* InZnAsTe in I2$_{1}$2$_{1}$2$_{1}$, No. 24, (012) face: ML-DFT-r2SCAN E$_{vac}$ − E$_{VBM}$ 5.3 eV
* BeCN$_{2}$ in I$\bar{4}$m2, No. 119, Li$_{\mathrm{Be}}$ defect: ML-r2SCAN with HSE06 band edges (remark: further charges may be stable) transition level ε(-1/0) measured from the VBM 0.9 eV
* C$_{20}$H$_{18}$O in P$\bar{1}$, No. 2: ML-r2SCAN+rVV10 effective mass of electrons 7 m_0
* Fe$_{2}$Sc$_{2}$I in C2/m, No. 12: ML-DFT-r2SCAN bulk modulus 60 GPa
* glassy ZrTaP (atomic ratio Zr:Ta:P = 60:15:25): ML-DFT-r2SCAN (remark: a learned potential made the glass) mass density 7.5 g/cm^3
* Pb–Bi–O glass (26.2 at.% Pb, 19 at.% Bi and 54.8 at.% O): ML-r2SCAN+rVV10 (remark: a learned potential made the glass) mass density 8.2 g/cm^3
* Bi$_{3}$Se$_{4}$Br in C2/m, No. 12: ML-DFT-r2SCAN (remark: without LO-TO splitting) highest optical phonon frequency at Γ 185 cm^-1
* V$_{4}$CSb$_{5}$ in C2/m, No. 12: ML-DFT-r2SCAN plasma frequency 2.1 eV